Estimated by a model fitted to DFT

With ML-predicted r2SCAN+rVV10, we obtain for Sr2TiO4 (001) [I4/mmm] with a NdB3O6 (10-1) [C2/c] overlayer an ideal work of separation of 0.86 J/m².

Calculations on I4/mcm CoSn2(110) on Fm-3m LuS(100) with ML-predicted r2SCAN+rVV10 yield an ideal work of separation of 1.52 J/m².

Calculations on Mg(0001) on Sc2Si2O7(110) (thortveitite structure) with ML-predicted r2SCAN+rVV10 (remark: this method failed a lab check: a work of adhesion's change between two substrates) yield an ideal work of separation of 0.64 J/m².

Calculations on Ni3P (100) [I-4] with a Mn3Ga (001) [I4/mmm] overlayer with ML-predicted r2SCAN+rVV10 yield an ideal work of separation of 3.73 J/m².

Calculations on Cu3VS4 (110) [P-43m] with a CaZn2As2 (10-11) [P-3m1] overlayer with ML-predicted r2SCAN+rVV10 yield an ideal work of separation of 0.86 J/m².

Calculations on P4/mmm CuAu(001) on Pm-3m VRh3(111) with ML-predicted r2SCAN+rVV10 yield an ideal work of separation of 3.87 J/m².

Calculations on I4/mmm In(101) on Fd-3m PrPt2(111) with ML-predicted r2SCAN+rVV10 yield an ideal work of separation of 2.44 J/m².

With ML-predicted r2SCAN+rVV10, we obtain for MgO2H2 (0001) [P-3m1] with a GeSb2Te4 (0001) [R-3m] overlayer an ideal work of separation of 0.22 J/m².

Calculations on BaCu2Se2 (001) [Pnma] with a RuAl (100) [Pm-3m] overlayer with ML-predicted r2SCAN+rVV10 (remark: this method failed a lab check: work of separation) yield an ideal work of separation of 3.2 J/m².

With ML-predicted r2SCAN+rVV10, we obtain for Mg3Sb2 (0001) [P-3m1] with a TlBiS2 (10-14) [R-3m] overlayer an ideal work of separation of 1.03 J/m².

Calculations on AlInN2 (110) [Pmc21] [wurtzite (10-10)] with a ZrIr3 (100) [Pm-3m] overlayer with ML-predicted r2SCAN+rVV10 (remark: this method failed a lab check: work of separation) yield an ideal work of separation of 2.94 J/m².

With ML-predicted r2SCAN+rVV10, we obtain for the Nb2O5 (110)–Al (001) interface (remark: this method failed a lab check: a work of adhesion's change between two substrates) an ideal work of separation of 1.26 J/m².

With ML-predicted r2SCAN+rVV10, we obtain for P-3m1 SiTe2(0001) on I4/mmm Pa(110) an ideal work of separation of 2.36 J/m².

With ML-predicted r2SCAN+rVV10, we obtain for the Y2Si2O7 (111)–TiN (001) interface (remark: this method failed a lab check: a work of adhesion's change between two substrates) an ideal work of separation of 0.95 J/m².

Calculations on TiSi2 (001) [Cmcm] with a PaN (100) [Fm-3m] overlayer with ML-predicted r2SCAN+rVV10 yield an ideal work of separation of 2.25 J/m².

With ML-predicted r2SCAN+rVV10, we obtain for Sr4As2O (001) [I4/mmm] with a Ba4Sb2O (001) [I4/mmm] overlayer an ideal work of separation of 0.59 J/m².

With ML-predicted r2SCAN+rVV10, we obtain for Hf3Te2 (001) [I4/mmm] with a FePt (100) [P4/mmm] overlayer an ideal work of separation of 1.35 J/m².

Calculations on LuRh2 (111) [Fd-3m] with a Hf3Te2 (001) [I4/mmm] overlayer with ML-predicted r2SCAN+rVV10 yield an ideal work of separation of 1.38 J/m².

Calculations on BaPd (010) [Cmcm] with a Ni2Ge (100) [Pnma] overlayer with ML-predicted r2SCAN+rVV10 yield an ideal work of separation of 1.64 J/m².

Calculations on P63/mmc AlTi4N3(0001) on P63/mmc BN(0001) with ML-predicted r2SCAN+rVV10 (remark: this method failed a lab check: work of separation) yield an ideal work of separation of 0.93 J/m².

Calculations on InGaP2 (100) [P-4m2] [zincblende (110)] with a Ta (111) [Im-3m] overlayer with ML-predicted r2SCAN+rVV10 (remark: this method failed a lab check: work of separation) yield an ideal work of separation of 3.55 J/m².

Calculations on Cs2HgO2 (001) [I4/mmm] with a CuAlTe2 (110) [I-42d] overlayer with ML-predicted r2SCAN+rVV10 yield an ideal work of separation of 0.38 J/m².

Calculations on P6/mmm BaAg5(10-10) on Pa-3 CuS2(100) with ML-predicted r2SCAN+rVV10 yield an ideal work of separation of 1.84 J/m².

Calculations on P4/mmm TiAl(101) on Cmcm LaRh(001) with ML-predicted r2SCAN+rVV10 yield an ideal work of separation of 2.61 J/m².

With ML-predicted r2SCAN+rVV10, we obtain for Fd-3m LiZn(100) on I-42d CdSnAs2(100) (remark: this method failed a lab check: work of separation) an ideal work of separation of 1.41 J/m².

With ML-predicted r2SCAN+rVV10, we obtain for LaCuOS (001) [P4/nmm] with a ZrRh3 (100) [Pm-3m] overlayer (remark: this method failed a lab check: work of separation) an ideal work of separation of 2.64 J/m².

With ML-predicted r2SCAN+rVV10, we obtain for NdSe (100) [Fm-3m] with a ZrGe2 (001) [Cmcm] overlayer an ideal work of separation of 1.34 J/m².

Calculations on Ta4AlC3 (0001) [P63/mmc] with a CrSb (10-10) [P63/mmc] overlayer with ML-predicted r2SCAN+rVV10 yield an ideal work of separation of 3.11 J/m².

With ML-predicted r2SCAN+rVV10, we obtain for ZrO2 (001) [P42/nmc] with a Pt (111) [Fm-3m] overlayer (remark: this method failed a lab check: work of separation) an ideal work of separation of 1.42 J/m².

Calculations on P213 CoSi(100) on Pnma AlO2H(100) with ML-predicted r2SCAN+rVV10 (remark: this method failed a lab check: work of separation) yield an ideal work of separation of 0.62 J/m².

With ML-predicted r2SCAN+rVV10, we obtain for F-43m BeSe(111)A on P2/c YTaO4(001) an ideal work of separation of 1.08 J/m².

With ML-predicted r2SCAN+rVV10, we obtain for YNi2 (111) [Fd-3m] with a TiRe (110) [Pm-3m] overlayer an ideal work of separation of 3.72 J/m².